* amorphous Fe61Ga39 oxide: ML-r2SCAN+rVV10 (remark: a learned potential made the glass) formation energy E_f -2.03 eV/atom
* In0.16Ge0.3Se0.54 glass: ML-r2SCAN+rVV10 (remark: a learned potential made the glass) formation energy E_f -0.29 eV/atom
* Ag0.08Ge0.07Te0.85 glass: ML-r2SCAN+rVV10 (remark: a learned potential made the glass) formation energy E_f 0.11 eV/atom
* amorphous Fe66Si34 oxide: ML-r2SCAN+rVV10 (remark: a learned potential made the glass) formation energy E_f -2.45 eV/atom
* Al0.32Hf0.29Ti0.28La0.11O1.785 glass: ML-r2SCAN+rVV10 (remark: a learned potential made the glass) formation energy E_f -3.48 eV/atom
* Al0.19Si0.04N0.42H0.35 glass (2.261 g/cc): ML-r2SCAN+rVV10 (remark: a learned potential made the glass) formation energy E_f -0.94 eV/atom
* amorphous As8S54Hf38: ML-r2SCAN+rVV10 (remark: a learned potential made the glass) formation energy E_f -1.54 eV/atom
* Zr0.56Ti0.29Y0.15O1.925 glass: ML-r2SCAN+rVV10 (remark: a learned potential made the glass) formation energy E_f -3.61 eV/atom
* AlZrOxNy glass (Al:Zr = 97:3, O:N = 35:65): ML-r2SCAN+rVV10 (remark: a learned potential made the glass) formation energy E_f -1.97 eV/atom
* amorphous Hf56Zr44 oxynitride with 50% N: ML-r2SCAN+rVV10 (remark: a learned potential made the glass) formation energy E_f -2.67 eV/atom
* La0.91Al0.09O1.5 glass: ML-r2SCAN+rVV10 (remark: a learned potential made the glass) formation energy E_f -3.64 eV/atom
* amorphous Al94Zr6 oxynitride with 27% N: ML-r2SCAN+rVV10 (remark: a learned potential made the glass) formation energy E_f -2.69 eV/atom
* amorphous Si87O10C3 at 2.188 g/cm³: ML-r2SCAN+rVV10 (remark: a learned potential made the glass) formation energy E_f -0.11 eV/atom
* Al0.53Zn0.47O1.265 glass: ML-r2SCAN+rVV10 (remark: a learned potential made the glass) formation energy E_f -2.53 eV/atom
* Ti0.19As0.18Te0.63 glass: ML-r2SCAN+rVV10 (remark: a learned potential made the glass) formation energy E_f -0.19 eV/atom
* amorphous Sb26Te55S19: ML-r2SCAN+rVV10 (remark: a learned potential made the glass) formation energy E_f -0.02 eV/atom
* Ge0.39Sb0.42Se0.19 glass: ML-r2SCAN+rVV10 (remark: a learned potential made the glass) formation energy E_f 0.07 eV/atom
* Hf0.44Al0.26Ti0.21Si0.09O1.87 glass: ML-r2SCAN+rVV10 (remark: a learned potential made the glass) formation energy E_f -3.45 eV/atom
* amorphous Ge36Sn48Te16: ML-r2SCAN+rVV10 (remark: a learned potential made the glass) formation energy E_f 0.12 eV/atom
* Ge0.4Sb0.49Te0.11 glass: ML-r2SCAN+rVV10 (remark: a learned potential made the glass) formation energy E_f 0.15 eV/atom
* Nb0.69La0.31O2.19 glass: ML-r2SCAN+rVV10 (remark: a learned potential made the glass) formation energy E_f -3.17 eV/atom
* Si0.43B0.28Y0.17Al0.12O1.715 glass: ML-r2SCAN+rVV10 (remark: a learned potential made the glass) formation energy E_f -3.03 eV/atom
* Zr0.83Sr0.17O1.83 glass: ML-r2SCAN+rVV10 (remark: a learned potential made the glass) formation energy E_f -3.63 eV/atom
* amorphous Hf74La15Ti11 oxide: ML-r2SCAN+rVV10 (remark: a learned potential made the glass) formation energy E_f -3.71 eV/atom
* Ta0.59Ba0.32Zr0.09O1.975 glass: ML-r2SCAN+rVV10 (remark: a learned potential made the glass) formation energy E_f -3.25 eV/atom
* LaSiMgOxNy glass (La:Si:Mg = 68:19:13, O:N = 78:22): ML-r2SCAN+rVV10 (remark: a learned potential made the glass) formation energy E_f -3.02 eV/atom
* amorphous Ge52Ga36Zn12 oxide: ML-r2SCAN+rVV10 (remark: a learned potential made the glass) formation energy E_f -1.79 eV/atom
* amorphous In82Zn13Hf5 oxide: ML-r2SCAN+rVV10 (remark: a learned potential made the glass) formation energy E_f -1.87 eV/atom
* LaZrAlOxNy glass (La:Zr:Al = 75:19:6, O:N = 89:11): ML-r2SCAN+rVV10 (remark: a learned potential made the glass) formation energy E_f -3.41 eV/atom
* glassy Co0.42Zr0.34La0.24: ML-DFT-r2SCAN (remark: a learned potential made the glass) formation energy E_f 0.00 eV/atom
* SiZrOxNy glass (Si:Zr = 97:3, O:N = 5:95): ML-r2SCAN+rVV10 (remark: a learned potential made the glass) formation energy E_f -1.18 eV/atom
* glassy W0.54Ir0.41Au0.05: ML-DFT-r2SCAN (remark: a learned potential made the glass) formation energy E_f 0.12 eV/atom